ordered Sr0.5Ba0.5F2 (space group No. 141), temperature: 300 K
functional: ML-r2SCAN meta-GGA
four phonon percent of heat carrying phonons scattering: 7.0

Ru7Y3Zn2 (space group No. 166)
functional: ML-r2SCAN meta-GGA
mean interband ε2 from 800 to 2500 nm: 61.7

Cr4LiO8 (space group No. 87)
functional: ML-r2SCAN+U
mean sound speed: 4.26 km/s

BiIn6Se4Te17Tl9 (space group No. 2)
functional: ML-r2SCAN+rVV10 shifted to the HSE06 gap
direct absorption at 589 nm: 18.7 per μm

hexagonal K3As(10-10) on rhombohedral CaPtF6(11-20)
functional: ML-r2SCAN+rVV10
interface dipole: -3.62 eV

Ag2Ge5Pt (space group No. 146)
functional: ML-r2SCAN meta-GGA
least unscreened plasma energy over polarisations: 2.59 eV

K2Mn3O12P3 (space group No. 15)
functional: ML-r2SCAN+U
magnetisation: 0.131 T

MgO8Ta3 (space group No. 8)
functional: ML-PBEsol+U
largest longitudinal d: 5.6 pC/N

C12H8N4O14Pr2 (space group No. 15)
functional: ML-r2SCAN+rVV10
Young's modulus: 49.0 GPa

lanthanum digermanide (LaGe2) (space group No. 11)
functional: ML-r2SCAN meta-GGA
reflectance (450 nm): 47.7 %

BaScInCl6 (space group P312)
functional: ML-HSE06 hybrid DFT
predicted least direct gap: 3.89 eV

barium digermanide (BaGe2) (space group No. 166)
functional: ML-r2SCAN meta-GGA
interband ε2 (1 eV): 7.4